Estimates, from a fitted model

For each compound: ML-estimated elastic constant C12 [GPa]; ML-estimated Young's modulus [GPa]
Y3I11Cl6: 5.5, 13.5
GdFe: 42, 80